A machine-learned model estimated all of the following values to approximate the stated functional; they are not calculations or measurements. Some random noise has been added.

In the ML-estimated r2SCAN description of an interstitial N atom located at the Si(110)/Er (hcp) boundary (remark: an idealized interface), the best-site segregation energy is about -1.65 eV.
In the case of the Ta_i defect trapped by a monovacancy with four As substituted in its first shell in Si (Fd-3m), the interstitial binding energy (relative to the existing neutral cluster and a distant neutral interstitial, positive if bound) from ML-estimated HSE06 is 1.30 eV.
Evaluating the dopant segregation energy (best interface site relative to the semiconductor interior, negative if the interface is preferred) for an interface between amorphous Al0.6Nd0.4O1.5 and Si(001) containing one N atom in place of a host Si atom (remark: an idealized interface; a learned potential made the glass) with ML-estimated r2SCAN gives about -1.86 eV.
At the ML-estimated r2SCAN level, the segregation energy (dopant energy at the best interface site minus that inside the semiconductor) for the Co_i defect at the buried interface of YB2 (relaxed from COD 1510853)-covered Si(001) (remark: an idealized interface) is -2.1 eV.
Method: ML-estimated HSE06; property: association energy (energy released on pairing, with all species neutral); structure: Ta at an interstitial site immediately neighbouring a single Cr interstitial in Ge (Fd-3m); value: 1.67 eV.
In this work, the interfacial work of separation (both surfaces relaxed, impurity retained by the one that binds it more strongly) for a layer of Al3Sc(111) on a substrate of FeB-type TiSi(001) with 5.7 B atoms per square nanometre sandwiched between them (remark: this method has passed no lab check, and failed one on pairs that react) at the ML-estimated r2SCAN+rVV10 level is about 2.8 J/m².
The ML-estimated r2SCAN number for the separation energy per unit area (after relaxation, impurity kept on the side that minimizes the energy) of the interface between Ta(110) and Fe2P-type Pd2Si(10-11) containing a sheet density of 8.2e14 H atoms per cm² (remark: not checked against measurements) is 2.21 J/m2.
